Cu$_3$Sn(001) (Pmmn) deposited on Sb$_2$Te$_3$(0001) (R$\bar{3}$m) by ML-r2SCAN+rVV10 with HSE06 band edges (remark: this method failed a lab check) → electron barrier -0.19 eV
CsK5Cl6 (Immm) by ML-r2SCAN+rVV10 → hole mass 3.4 m_e
In$_{0.8125}$Ga$_{0.1875}$As$_{0.9375}$Sb$_{0.0625}$/GaPSb (Sb fraction 0.4375) on a (001) AlAs substrate by ML-HSE06 + SOC (remark: this method failed a lab check) → electron barrier from the first layer into the second 0.93 eV
MgMoO$_4$ (No. 148), (01$\bar{1}$2) surface by ML-r2SCAN+U+rVV10 → ionization potential 7.89 eV
SrY$_2$Al$_9$ (No. 166) by ML-DFT-r2SCAN → plasma frequency 3.76 eV
Re(0001) bonded to Hf-terminated SrHfO$_3$(101) (orthorhombic perovskite type) by ML-r2SCAN+rVV10 (remark: this method failed a lab check) → work of separation 1.61 J/m²
Cs$_2$Bi$_2$PuS$_6$ (No. 12), temperature: 300 by ML-r2SCAN+rVV10 → mean lattice thermal conductivity with one isotope of each element at 300 K by the Boltzmann equation in r2SCAN 1.19 W/(m K)
Ba4Ti3O10 (I4/mmm) by ML-DFT-r2SCAN (remark: without LO-TO splitting) → highest zone-center phonon 649 cm-1
MnCoB (Fddd) by ML-r2SCAN+rVV10 → formation energy -0.27 eV/atom
a-SiO$_2$/(Ac,V)O$_x$/a-HfO$_2$ (Ac:V = 50:50 in the interlayer) by ML-DFT-r2SCAN (remark: a learned potential made the glass; this method failed a lab check; the HfO2 is largely crystalline) → threshold shift -0.407 V
Sr3In2Ge3O12 (Ia-3d), (110) surface by ML-DFT-r2SCAN → ionization potential 5.35 eV
K$_2$LiAlSb$_2$ (No. 72) by ML-DFT-HSE06 → predicted band gap 1.66 eV
Mg$_2$CdTeS$_2$ (No. 205) by ML-r2SCAN+rVV10 → electron effective mass 0.251 m_e
Rh$_{36}$PtSn$_{23}$ (No. 146), (0001) surface by ML-DFT-r2SCAN → surface energy 1.29 J/m2
Ca$_3$VN$_3$ (No. 63), sulfur at the nitrogen position, at the defect's most favorable μ limit by ML-r2SCAN with HSE06 band edges (remark: further charges may be stable) → formation energy with Fermi level in mid gap 1.85 eV
InN(11$\bar{2}$0) (P6$_3$mc)/CaSe(100) (Fm$\bar{3}$m) heterostructure, fit 2 by ML-r2SCAN+rVV10 with HSE06 band edges → valence offset (film less substrate) -0.19 eV
CdH$_2$SeBr$_2$ (No. 36) by ML-r2SCAN+rVV10 → hole mass 2.15 m_e
Tl(0001) bonded to YTaO$_4$($\bar{1}$11) (M′-fergusonite type) by ML-r2SCAN+rVV10 (remark: this method failed a lab check) → work of separation 0.41 J/m²
HfN(100)/MoSi$_2$N$_4$ monolayer contact by ML-r2SCAN+rVV10 → unrelaxed work of separation 0.83 J/m²
ordered Si$_{0.75}$Ge$_{0.25}$S$_2$ (No. 9), (11$\bar{1}$) surface, from the bulk band edges by ML-r2SCAN+rVV10 → ionization potential 6.69 eV
Ba$_2$InSbSe$_5$ (No. 36), (010) surface, from the bulk band edges by ML-DFT-HSE06 → ionization potential 5.78 eV
Pd(111) bonded to TeO$_2$(101) (paratellurite type) by ML-r2SCAN+rVV10 with HSE06 band edges → electron barrier 1.95 eV
GaAsP (P fraction 0.3125)/In$_{0.75}$Al$_{0.25}$As$_{0.4375}$P$_{0.5625}$ on a (001) In$_{0.6875}$Al$_{0.3125}$P substrate by ML-HSE06 + SOC (remark: this method failed a lab check) → hole barrier from the first layer into the second 0.28 eV
film of WMo on a-Al$_2$O$_3$ by ML-DFT-r2SCAN (remark: a learned potential made the glass) → unrelaxed work of separation 2.33 J/m²